Throughout this document, values are a machine-learned model's estimates of what the named functional would produce, not calculations or measurements. Some random noise has been added.

For the interfacial work of separation (both surfaces relaxed, impurity retained by the one that binds it more strongly) of the Rh(111)/MgO(110) (rock salt structure) interface with 0.15 ML of B (remark: not checked against measurements), ML-r2SCAN yields 2.18 J/m².
In the case of a vacant Sn site and the Au-on-Sn substitution side by side in rutile SnO2 (remark: all defects neutral), the pair binding energy from ML-HSE06 is about 1.9 eV.
Modelling Te occupying one P site as a nearest neighbour of one Cl atom in place of a host P atom in InP with ML-HSE06, one finds that the association energy (energy released on pairing, with all species neutral) is about 0.0 eV.
For reference, the ML-HSE06 defect binding energy (pair and separate parts all uncharged, positive means bound) for C at an interstitial site adjacent to Li substituting for Si in SiC (F-43m) is about 3.96 eV.
The ML-HSE06 number for the defect binding energy (pair and separate parts all uncharged, positive means bound) of Te at a site normally held by C in the first coordination shell of one Cu atom in place of a host Si atom in 4H-SiC is 4.94 eV.
The ML-r2SCAN segregation energy for the Zn-on-Si substitution where Be5Au (relaxed from COD 1510596) meets Si(001) (remark: an idealized interface) is -2.5 eV.
ML-r2SCAN | one Mn atom in an interstitial position at the interface of ErSi on SiGe(001) (remark: an idealized interface) | bulk-to-interface segregation energy | -1.8 eV
System: Cr(110) in contact with B-type pentoxide-type Ta2O5(111) across an interface containing N at 0.62 monolayer coverage (remark: this method failed a lab check: a work of adhesion's change between two substrates); functional: ML-r2SCAN+rVV10; relaxed work of separation (impurity left on the energetically preferred surface): 1.08 J/m².
For HfZrO4 (Pc) containing the Fe-on-Hf substitution and Mn on the Zr sublattice as nearest neighbours, ML-HSE06 gives the pair stabilization energy (energy saved by combining two neutral defects into a neutral complex) as about 1.1 eV.
Q: What is the ML-HSE06 defect-defect binding energy for the Br-on-O substitution next to one La atom in place of a host Cu atom in Cu2O (Pn-3m) (remark: all defects neutral)? A: about 0.6 eV.
